According to ML-HSE06+SOC, GaSb/Hg0.3125Mg0.6875Se on Zn0.375Cd0.625Se(001) (remark: this method failed a lab check) has a conduction band offset of the second layer with respect to the first layer of -0.59 eV.
At the ML-HSE06+SOC level, the ZnSe–Si1−xGex (x = 0.875) heterointerface, coherently strained to (001)-oriented In0.5Ga0.5As (remark: this method failed a lab check) shows a conduction band offset of the second layer with respect to the first layer of -0.28 eV.
At the ML-HSE06+SOC level, the In0.4375Al0.5625As0.25P0.75–Al0.1875Ga0.8125As0.75P0.25 heterointerface, coherently strained to (001)-oriented GaAs (remark: this method failed a lab check) shows a conduction band offset of the second layer with respect to the first layer of 0.10 eV.
At the ML-HSE06+SOC level, the Cd0.0625Mg0.9375Se0.6875Te0.3125–GaAs1−xSbx (x = 0.9375) heterointerface, coherently strained to (001)-oriented InP (remark: this method failed a lab check) shows a conduction band offset of the second layer with respect to the first layer of -0.15 eV.
At the ML-HSE06+SOC level, the MgSe–Zn0.5625Cd0.25Mg0.1875Te heterointerface, coherently strained to (001)-oriented GaAs (remark: this method failed a lab check) shows a conduction band offset of the second layer with respect to the first layer of -0.03 eV.
At the ML-HSE06+SOC level, the GaAs1−xSbx (x = 0.0625)–AlxGa1−xAs (x = 0.9375) heterointerface, coherently strained to (001)-oriented GaAs (remark: this method failed a lab check) shows a conduction band offset of the second layer with respect to the first layer of 0.17 eV.
At the ML-HSE06+SOC level, the In0.6875Al0.25Ga0.0625As–In0.6875Al0.125Ga0.1875P heterointerface, coherently strained to (001)-oriented InP (remark: this method failed a lab check) shows a conduction band offset of the second layer with respect to the first layer of 0.33 eV.
At the ML-HSE06+SOC level, In0.4375Ga0.5625As/Ge on Si0.375Ge0.625(001) (remark: this method failed a lab check) shows a conduction band offset of the second layer with respect to the first layer of 0.35 eV.
At the ML-HSE06+SOC level, the Al0.875Ga0.125As0.8125P0.1875–In0.0625Ga0.9375As0.4375P0.5625 heterointerface, coherently strained to (110)-oriented In0.25Al0.75P (remark: this method failed a lab check) shows a conduction band offset of the second layer with respect to the first layer of 0.36 eV.
At the ML-HSE06+SOC level, the InxAl1−xSb (x = 0.4375)–Ge heterointerface, coherently strained to (001)-oriented In0.4375Ga0.5625Sb (remark: this method failed a lab check) shows a conduction band offset of the second layer with respect to the first layer of -1.35 eV.
According to ML-HSE06+SOC, Ge0.875Sn0.125/Si0.6875Ge0.3125 on Si(001) (remark: this method failed a lab check) has a conduction band offset of the second layer with respect to the first layer of -0.15 eV.
At the ML-HSE06+SOC level, In0.75Ga0.25As0.1875P0.8125/GaAs on In0.25Al0.75As(001) (remark: this method failed a lab check) shows a conduction band offset of the second layer with respect to the first layer of 0.04 eV.
At the ML-HSE06+SOC level, the GaAs–AlAs1−xSbx (x = 0.625) heterointerface, coherently strained to (110)-oriented GaAs (remark: this method failed a lab check) shows a conduction band offset of the second layer with respect to the first layer of -0.16 eV.
According to ML-HSE06+SOC, the Al0.5Ga0.5As0.4375Sb0.5625–Zn0.6875Cd0.3125S0.625Se0.375 heterointerface, coherently strained to (001)-oriented InP (remark: this method failed a lab check) has a conduction band offset of the second layer with respect to the first layer of -0.68 eV.
At the ML-HSE06+SOC level, the CdxMg1−xSe (x = 0.4375)–In0.125Al0.875As0.125Sb0.875 heterointerface, coherently strained to (110)-oriented MgSe (remark: this method failed a lab check) shows a conduction band offset of the second layer with respect to the first layer of 0.48 eV.
At the ML-HSE06+SOC level, the InxAl1−xAs (x = 0.75)–AlxGa1−xSb (x = 0.875) heterointerface, coherently strained to (001)-oriented InAs (remark: this method failed a lab check) shows a conduction band offset of the second layer with respect to the first layer of 1.05 eV.